Mg2Ge2As3P in C2, Ge vacancy by ML-r2SCAN with HSE06 band edges (remark: further charges may be stable) -> (+1/0) donor level above the valence band 0.26 eV
Co5K2I6Cl6 in P21/m by ML-r2SCAN+rVV10 -> G-modulus 6.8 GPa
La6Ga3As8P4Pt9 in P-4m2 by ML-r2SCAN -> formation enthalpy -1.09 eV/atom
Ge/GaSb heterostructure grown on InP(001) by ML-HSE06 with spin–orbit coupling (remark: this method failed a lab check) -> conduction band discontinuity ΔEc (positive if higher in GaSb) 0.65 eV